| crystal | symmetry | method | transverse sound speed [km/s] |
|---|---|---|---|
| hexagonal Au3Se4 | P6_3/m | ML-r²SCAN | 1.053 |
| tetragonal BaLi9YCu24Au2 | P4mm | ML-r²SCAN | 2.02 |
| tetragonal lead chlorofluoride | P4/nmm | ML-r2SCAN+rVV10 | 1.72 |
| orthorhombic YIr2Pd3 | Cmmm | ML-r²SCAN | 2.52 |
| tetragonal Sc2InGa2 | P4/mbm | ML-r²SCAN | 3.09 |
| orthorhombic NNi5 | Cmmm | ML-r²SCAN | 2.98 |
| cubic TiCoMo2 | Fm-3m | ML-r²SCAN | 3.11 |
| tetragonal Ca6Sc2Ga16Cu4Ir3Ru | P4/mmm | ML-r²SCAN | 2.61 |
| tetragonal Ta5RhPt4 | P4/mmm | ML-r²SCAN | 2.54 |
| orthorhombic Cs2Pd3Se4 | Pbcn | ML-r2SCAN+rVV10 | 1.37 |
| hexagonal LaNb9Fe3Ir3O8 | P-6m2 | ML-r²SCAN | 3.10 |
| orthorhombic Sc3Ag4Ge4 | Immm | ML-r²SCAN | 2.57 |
| tetragonal Y2Mn3FeSi4 | P-4m2 | ML-r²SCAN | 3.85 |
| MgNiGeO4 | P4122 | ML-r2SCAN+U | 4.29 |
| Ba4ZrIr3O12 | R-3m | ML-r²SCAN | 2.43 |
| tetragonal ordered AlSb0.5As0.5 | P-4m2 | ML-r2SCAN+rVV10 | 3.01 |
| orthorhombic Ba2Pt2Au | Immm | ML-r²SCAN | 1.43 |
| Ba5AlBi2O11 | Pnma | ML-r²SCAN | 2.54 |
| triclinic Mg2TcB6Mo8N14 | P1 | ML-r²SCAN | 5.03 |
| tetragonal LaCo2Sb2 | I4/mmm | ML-r²SCAN | 2.52 |
| LiBaF3 | Pm-3m | ML-r²SCAN | 3.04 |
| monoclinic Nb5Ni2 | C2/m | ML-r²SCAN | 2.47 |
| cubic Zn3S2Br2 | I2_13 | ML-r2SCAN+rVV10 | 1.82 |
| orthorhombic Zr2CuSi4 | Cmcm | ML-r²SCAN | 4.30 |